Machine-learning estimates, not calculations

formula; theory; remark; work of separation W_sep [J m-2]
Pm-3m Pd3Sn(110) on I-42d AgInS2(110); ML-estimated r2SCAN+rVV10; this method failed a lab check: work of separation; 1.69
film of Pb (001) on N-ended Ta2N (0001) (ε-Fe2N type); ML-estimated r2SCAN+rVV10; this method has passed no lab check, and failed one on pairs that react; 0.8
cubic YH2 (110) on a cubic CdF2 (110) substrate; ML-estimated r2SCAN+rVV10; this method failed a lab check: work of separation; 2.55
orthorhombic PtGe (011) on a rhombohedral NaYS2 (0001) substrate; ML-estimated r2SCAN+rVV10; this method failed a lab check: work of separation; 0.48
Pm-3m TiRu(100) on P6/mmm CoSn(10-10); ML-estimated r2SCAN+rVV10; -; 3.82
film of CuAu (101) on LiF (110) (rock salt type); ML-estimated r2SCAN+rVV10; this method failed a lab check: a work of adhesion's change between two substrates; 0.54
film of Ir (001) on C-ended Ti3AlC (111) (antiperovskite type); ML-estimated r2SCAN+rVV10; this method has passed no lab check, and failed one on pairs that react; 5.69
hexagonal AuSn (0001) on a hexagonal MoN (10-11) substrate; ML-estimated r2SCAN+rVV10; -; 2.08
P4/mmm Ba2Nb5O9(001) on Fm-3m Yb(100); ML-estimated r2SCAN+rVV10; -; 1.88
cubic NbC (100) on a matlockite-type NdOCl (001) substrate; ML-estimated r2SCAN+rVV10; this method failed a lab check: work of separation; 0.39
rhombohedral Bi4Se3 (0001) on a monoclinic In6S7 (100) substrate; ML-estimated r2SCAN+rVV10; this method failed a lab check: work of separation; 0.44
Pm-3m TbZn(100) on P4/mmm CuAu(110); ML-estimated r2SCAN+rVV10; -; 3.14
cubic Co2MnGa (110) on a trigonal BeF2 (10-11) substrate; ML-estimated r2SCAN+rVV10; this method failed a lab check: work of separation; 0.6
hexagonal Co (0001) on a cubic ZnS (111)B substrate; ML-estimated r2SCAN+rVV10; this method failed a lab check: work of separation; 2.09
cubic KZnF3 (100) on a cubic ZnSe (100) substrate; ML-estimated r2SCAN+rVV10; -; 0.77
tetragonal Ti5Te4 (100) on a ζ-Fe2N-type V2C (110) substrate; ML-estimated r2SCAN+rVV10; -; 1.72